compound, symmetry, case, method, WF [eV]
InLi₅Si (111) surface, P4/mmm, -, ML-r²SCAN, 3.06
GaTa₄Si (211) surface, P4/mcc, -, ML-r²SCAN, 4.36
Bi₂Mn₃Hf₃ (0001) surface, R32, -, ML-r²SCAN, 3.76
Co₃YS₂ (0001) surface, P6/mmm, -, ML-r²SCAN, 4.75
RbAl12Ga3, C2221, (110) surface, ML-r²SCAN, 3.56
CoScSi (111̄) surface, C2/c, -, ML-r²SCAN, 3.33
Ru₂TiO₇ (001) surface, P2₁2₁2, -, ML-r²SCAN+rVV10, 6.69
Sc₂RhY₄N (011̄2) surface, R3̄m, -, ML-r²SCAN, 2.95
TaMn₅C₃ (401̄) surface, C2/m, -, ML-r²SCAN, 4.07
Tc₂VPa (111) surface, Fm3̄m, -, ML-r²SCAN, 3.53
AlCu₁₄Pd (031) surface, Amm2, -, ML-r²SCAN, 4.76
La4Cd2O, I41md, (110) surface, ML-r²SCAN, 2.85
Fe2Ni4GaGe, P4/mmm, (201) surface, ML-r²SCAN, 4.58
Cr₇Sc₄Si₂ (010) surface, Pbam, -, ML-r²SCAN, 3.45
Al₃AuNd (112) surface, I4mm, -, ML-r²SCAN, 4.09
TcP (112̄2) surface, P6̄m2, -, ML-r²SCAN+rVV10, 4.75